Output of a DFT surrogate for materials that may not exist (not first-principles results):

Formula  Space group  Functional  Remark  Result
junction between Ga0.125Al0.875As0.5625Sb0.4375 and In0.1875Al0.8125As0.75Sb0.25, pseudomorphic on GaAs(110)  -  ML-HSE06+SOC  this method failed a lab check  electron barrier from the first layer into the second -0.01 eV
orthorhombic Y6Ni2Sn  Immm, orthorhombic  ML-PBEsol+SOC  -  phonon-limited resistivity at 300 K 205 μΩ cm